Properties predicted by machine learning for real and hypothetical materials (not first-principles results)

Calculations on WS₂ (0001) (P6₃/mmc)/Ga₂Te₅ (101) (I4/m) with ML-r2SCAN+rVV10 with HSE06 band edges yield a valence offset (film less substrate) of 0.07 eV.
With ML-r2SCAN+rVV10 with HSE06 band edges, we obtain for Fm-3m NaCl(100) on P31c Ge3N4(10-10) a valence offset (film less substrate) of -1.79 eV.
Calculations on Ba₄Sb₂O (101) (I4/mmm)/AlInN₂ (010) (Pmc2₁) [wurtzite (10-10)] with ML-r2SCAN+rVV10 with HSE06 band edges yield a valence offset (film less substrate) of 1.43 eV.
Calculations on Ca₂Nb₂O₇ (110) (Fd3̄m)/RuTe₂ (110) (Pa3̄) with ML-r2SCAN+rVV10 with HSE06 band edges yield a valence offset (film less substrate) of -1.21 eV.
With ML-r2SCAN+rVV10 with HSE06 band edges, we obtain for Sm₂O₂S (011̄1) (P3̄m1)/Sb₂S₃ (100) (Pnma) (remark: 4f levels left out) a valence offset (film less substrate) of -0.58 eV.
Calculations on K₃As (0001) (P6₃/mmc)/GeSe (001) (Pnma) with ML-r2SCAN+rVV10 with HSE06 band edges yield a valence offset (film less substrate) of 0.42 eV.
With ML-r2SCAN+rVV10 with HSE06 band edges, we obtain for Fm-3m CsF(100) on R-3c Al2O3(0001) a valence offset (film less substrate) of -1.18 eV.
Calculations on SnS (100) (Pnma)/YOF (0001) (R3̄m) with ML-r2SCAN+rVV10 with HSE06 band edges yield a valence offset (film less substrate) of 2.86 eV.
With ML-r2SCAN+rVV10 with HSE06 band edges, we obtain for Sr₂TiO₄ (001) (I4/mmm)/Si (100) (Fd3̄m), coincidence cell 2 a valence offset (film less substrate) of -3.10 eV.
With ML-r2SCAN+rVV10 with HSE06 band edges, we obtain for Sr₃SiO₅ (101) (P4/ncc)/BaTe₃ (101) (P4̄2₁m) a valence offset (film less substrate) of -1.61 eV.
Calculations on PbS (111) (Fm3̄m)/SrCuAs (0001) (P6₃/mmc) with ML-r2SCAN+rVV10 with HSE06 band edges yield a valence offset (film less substrate) of -0.96 eV.
Calculations on CdS (110) (F4̄3m)/Si (111) (Fd3̄m) with ML-r2SCAN+rVV10 with HSE06 band edges yield a valence offset (film less substrate) of -1.52 eV.
Calculations on Sb₂Se₃ (100) (Pnma)/CdF₂ (111) (Fm3̄m) with ML-r2SCAN+rVV10 with HSE06 band edges yield a valence offset (film less substrate) of 3.65 eV.
Calculations on F-43m ZnTe(111)B on C2/c GdNbO4(010) with ML-r2SCAN+rVV10 with HSE06 band edges (remark: 4f levels left out) yield a valence offset (film less substrate) of 3.71 eV.
With ML-r2SCAN+rVV10 with HSE06 band edges, we obtain for P63/mmc GaSe(0001) on Fm-3m Mg2Si(111) a valence offset (film less substrate) of -1.57 eV.
With ML-r2SCAN+rVV10 with HSE06 band edges, we obtain for I4/mmm Th2N2Te(102) on I-42d AgGaO2(110) a valence offset (film less substrate) of 1.48 eV.
Calculations on C2/m HgCdO2(11-1) on Pnma Sr2Si(100) with ML-r2SCAN+rVV10 with HSE06 band edges yield a valence offset (film less substrate) of -1.90 eV.
With ML-r2SCAN+rVV10 with HSE06 band edges, we obtain for RbNdO₂ (101̄4) (R3̄m)/BiVO₄ (010) (C2/c) (remark: 4f levels left out) a valence offset (film less substrate) of 0.62 eV.
Calculations on RbAu (110) (Pm3̄m)/Si₃Ge (112) (P4̄m2) [diamond structure (110)] with ML-r2SCAN+rVV10 with HSE06 band edges yield a valence offset (film less substrate) of -0.22 eV.
Calculations on AlN (101̄0) (P6₃mc)/SrIn₂O₄ (001) (Pnma) with ML-r2SCAN+rVV10 with HSE06 band edges yield a valence offset (film less substrate) of 0.91 eV.
With ML-r2SCAN+rVV10 with HSE06 band edges, we obtain for P3121 BeF2(10-10) on P21/m Zn3Mo2O9(001), fit 3 a valence offset (film less substrate) of -3.30 eV.
Calculations on HfO₂ (010) (Pbca)/GeO₂ (101) (P4₁2₁2) with ML-r2SCAN+rVV10 with HSE06 band edges yield a valence offset (film less substrate) of 0.37 eV.
With ML-r2SCAN+rVV10 with HSE06 band edges, we obtain for Fm-3m SrO(100) on Pnma GeS(100) a valence offset (film less substrate) of -1.75 eV.
Calculations on Ge (110) (Fd3̄m)/CaNb₂O₄ (010) (Pbcm) with ML-r2SCAN+rVV10 with HSE06 band edges yield a valence offset (film less substrate) of 0.10 eV.